Estimates from a network trained on simulations for real and hypothetical materials (not first-principles results)

When the ZnTe–In₀.₉₃₇₅Ga₀.₀₆₂₅P heterointerface, coherently strained to (001)-oriented InP is calculated with ML-HSE06 with spin–orbit coupling (remark: this method failed a lab check), the conduction band offset ΔEc (positive if lower in ZnTe) is -1.13 eV.
When In0.125Al0.375Ga0.5N/Cd0.25Zn0.75O on ZnO(0001) is calculated with ML-HSE06 with spin–orbit coupling (remark: this method failed a lab check), the conduction band offset ΔEc (positive if lower in In₀.₁₂₅Al₀.₃₇₅Ga₀.₅N) is -0.95 eV.
We ran ML-HSE06 with spin–orbit coupling on Al0.125Ga0.875As/Hg0.25Zn0.75S0.875Te0.125 on InP(001) (remark: this method failed a lab check) and found that its conduction band offset ΔEc (positive if lower in Al₀.₁₂₅Ga₀.₈₇₅As) is -0.12 eV.
When the In₀.₆₂₅Al₀.₂₅Ga₀.₁₂₅As–GaP₀.₁₂₅Sb₀.₈₇₅ heterointerface, coherently strained to (001)-oriented GaSb is calculated with ML-HSE06 with spin–orbit coupling (remark: this method failed a lab check), the conduction band offset ΔEc (positive if lower in In₀.₆₂₅Al₀.₂₅Ga₀.₁₂₅As) is 0.47 eV.
When the Si₀.₃₁₂₅Ge₀.₆₈₇₅–ZnSe heterointerface, coherently strained to (001)-oriented Si is calculated with ML-HSE06 with spin–orbit coupling (remark: this method failed a lab check), the conduction band offset ΔEc (positive if lower in Si₀.₃₁₂₅Ge₀.₆₈₇₅) is 0.05 eV.
When GaAs/Si0.375Ge0.625 on GaAs(001) is calculated with ML-HSE06 with spin–orbit coupling (remark: this method failed a lab check), the conduction band offset ΔEc (positive if lower in GaAs) is -0.10 eV.
When the Si₀.₆₂₅Ge₀.₃₇₅–In₀.₀₆₂₅Al₀.₉₃₇₅As₀.₆₂₅P₀.₃₇₅ heterointerface, coherently strained to (110)-oriented GaAs is calculated with ML-HSE06 with spin–orbit coupling (remark: this method failed a lab check), the conduction band offset ΔEc (positive if lower in Si₀.₆₂₅Ge₀.₃₇₅) is 0.18 eV.
We ran ML-HSE06 with spin–orbit coupling on In0.125Ga0.875As0.625P0.375/In0.3125Al0.6875P on GaAs(001) (remark: this method failed a lab check) and found that its conduction band offset ΔEc (positive if lower in In₀.₁₂₅Ga₀.₈₇₅As₀.₆₂₅P₀.₃₇₅) is -0.07 eV.